{"compound": "C₁₄H₆N₄O₇", "space_group": "P2₁", "method": "ML-r2SCAN+rVV10", "valence-band hole effective mass [mₑ]": 7.4}